Neural-network predictions for real and hypothetical materials (not calculations)

We ran ML-r2SCAN+rVV10 on Ge41Sb26Te33 glass (remark: a learned potential made the glass) and found that its formation energy E_f is 0.10 eV atom⁻¹.
When Si0.8125Ge0.1875/Si0.375Sb0.59375Y0.03125 on Si0.75Ge0.25(001) is calculated with ML-HSE06+SOC (remark: this method failed a lab check), the valence band discontinuity ΔEv (positive if higher in Si0.8125Ge0.1875) is -0.98 eV.
When Mo2B(101) with a CuAu(101) overlayer is calculated with ML-r2SCAN+rVV10 (remark: this method failed a lab check), the work of separation is 3.46 J/m².
We ran ML-HSE06+SOC on the CdSe1−xTex (x = 0.6875)/CdTe heterojunction on CdSe(001) (remark: this method failed a lab check) and found that its valence band discontinuity ΔEv (positive if higher in CdSe0.3125Te0.6875) is -0.22 eV.
We ran ML-r2SCAN+rVV10 with HSE06 band edges on the Cu(100)/1L antimonene junction (remark: this method failed a lab check) and found that its n-type Schottky barrier height is 0.74 eV.
When MgCdO2 (magnesium cadmium oxide) (space group R-3m, #166) is calculated with ML-r2SCAN+U, with HSE06's ε∞, the static εr is 13.9.
We ran ML-r2SCAN+rVV10 with HSE06 band edges on I4/mmm OsAl2(001) on Fm-3m SnTe(100) and found that its valence band discontinuity ΔEv (positive if higher in OsAl2) is -0.75 eV.
When vacancy-mediated strontium self-diffusion in Sr6SnCoAs6O18 (space group R-3, #148) (ion charge: 2, path: the easiest) is calculated with ML-HSE06 on a learned potential's paths, the migration energy ΔEm is 1.20 eV.